Crystal  Symmetry  Functional  Result
tetragonal Sn2TeSe(001) slab  I-42d, No. 122  an ML model of the study of adsorption in HSE06 (starting from r²SCAN's structures)  adsorption energy of H by HSE06 0.87 eV
cubic TiIr2(100) slab  Fd-3m, No. 227  ML-RPBE  adsorption energy of OOH by RPBE 2.37 eV
cubic Mg2PdAg(210) slab  Fm-3m, No. 225  ML-RPBE  adsorption energy of H by RPBE -0.10 eV
tetragonal Pt3PbP(100) slab  P4/nmm, No. 129  ML-DFT-r2SCAN  adsorption energy of C by r2SCAN 2.81 eV
monoclinic W2VC2(001) slab  C2/c, No. 15  an ML model of the study of adsorption in HSE06 (starting from r²SCAN's structures)  adsorption energy of H by HSE06 -0.85 eV
L12 NbRh3(111) slab  -  an ML model of the study of adsorption in HSE06+D4 (starting from r²SCAN+rVV10's structures)  adsorption energy of H by HSE06+D4 -1.02 eV
cubic Li7Au3Bi6(100) slab  I-43d, No. 220  ML-RPBE  adsorption energy of CO by RPBE -0.36 eV
tetragonal Ag3Sb3As2P4(100) slab  I4/mmm, No. 139  ML-DFT-r2SCAN  adsorption energy of O by r2SCAN -0.04 eV